Predictions of a model fitted to DFT for real and hypothetical materials:

ML-r2SCAN meta-GGA run on Ti8Si6Ni5RuPt7 (space group Imm2) finished: bulk elastic modulus = 202 GPa
ML-r2SCAN meta-GGA run on Fe3Rh4Sn (space group P4/mmm), (113) surface finished: surface energy σ = 1.94 J/m2